Approximate values: calculated results with some random noise added.

Next is Mg incorporated on the Hf sublattice neighboring the O vacancy in monoclinic HfO2, where approximate r²SCAN puts the lowest energy found relative to the nearest pair (charge 0, 4.77 Å apart) at 0.9 eV.
The lowest energy found relative to the nearest pair (charge +1, 3.56 Å apart) for Cl incorporated on the O sublattice neighboring Ga incorporated on the Al sublattice in sapphire (Al2O3), according to approximate r²SCAN, is 0.0 eV.
We consider Mg incorporated on the Zn sublattice neighboring S incorporated on the O sublattice in ZnO, for which the approximate r²SCAN lowest energy found relative to the nearest pair (charge 0, 4.57 Å apart) is -0.17 eV.
This section concerns C incorporated on the O sublattice neighboring In incorporated on the Ga sublattice in monoclinic Ga2O3, whose lowest energy found relative to the nearest pair (charge -2, 3.64 Å apart) in approximate r²SCAN is about 0.11 eV.
As for In incorporated on the Zn sublattice neighboring Sn incorporated on the Zn sublattice in ZnO, the lowest energy found relative to the nearest pair (charge +3, 4.56 Å apart) with approximate r²SCAN comes out at -0.34 eV.
According to approximate r²SCAN, the lowest energy found relative to the nearest pair (charge -3, 4.94 Å apart) for C incorporated on the O sublattice neighboring La incorporated on the Zr sublattice in monoclinic ZrO2 (P21/c) equals -0.7 eV.
For N on O's site next to Nb on Sn's site in rutile SnO2 (P42/mnm), we find the approximate r²SCAN lowest energy found relative to the nearest pair (charge 0, 4.26 Å apart) to be 0.8 eV.
Result for Ga incorporated on the Mg sublattice neighboring the O vacancy in MgO, approximate r²SCAN level, lowest energy found relative to the nearest pair (charge +3, 3.64 Å apart): about 0.0 eV.
The approximate r²SCAN data give the lowest energy found relative to the nearest pair (charge 0, 3.56 Å apart) for Ca incorporated on the Al sublattice neighboring Cl incorporated on the O sublattice in α-Al2O3 as 0.67 eV.
In the approximate r²SCAN description of Cl on S's site next to Cl on S's site in 2H-WS2 (P63/mmc) (remark: Cl_S–Cl_S(+2) has its parts in two layers), the lowest energy found relative to the nearest pair (charge +2, 4.74 Å apart) is about 0.1 eV.
Turning to Cl incorporated on the S sublattice neighboring Nb incorporated on the Mo sublattice in 2H-MoS2, the approximate r²SCAN lowest energy found relative to the nearest pair (charge 0, 4.61 Å apart) amounts to about 0.65 eV.
